At the ML-r2SCAN+rVV10 level, bilayer Pd2PTe2 (remark: this method failed a lab check) shows a work of separation of 0.43 J/m².

At the ML-HSE06+SOC level, the InP0.5As0.5–In0.4375Al0.5625As0.6875Sb0.3125 heterointerface, coherently strained to (001)-oriented InP (remark: this method failed a lab check) shows a hole barrier from the first layer into the second of -0.3 eV.

At the ML-DD-RSH-CAM level, a vacancy on the O sublattice in strontium bismuth niobium oxide (Sr2Bi3Nb3O14) [P-1, #2] (remark: further charges may be stable) shows a transition level above valence band (+1/0) of 3.9 eV.

According to ML-r²SCAN, Ge3Sb4Se9S3 [R3c] has a mean lattice thermal conductivity with one isotope of each element at 300 K by the Boltzmann equation in r2SCAN of 0.7 W/(m K).

According to ML-r²SCAN, SrMg3V2Sn2Mo4 [Pm] (remark: without LO-TO splitting) has a highest zone-center phonon of 347 cm⁻¹.

At the ML-r2SCAN+rVV10 level, the (10-17) face of lithium scandium sulfide (LiScS2) [R-3m, #166] shows a surface energy of 0.7 J/m².

At the ML-r2SCAN+rVV10 with HSE06 band edges level, the Ir(111)/ML PtS2 contact (remark: this method failed a lab check) shows an electron barrier of 1.3 eV.

At the ML-r2SCAN with HSE06 band edges level, an Au atom occupying a F lattice site in α-PbO2-type magnesium fluoride (remark: further charges may be stable) shows a transition level above valence band (+1/0) of 4.1 eV.